Task: estimate the ML-r2SCAN result for the (10-10) surface of Ba4OI6 [P63mc].
Answer: ionization potential 6.02 eV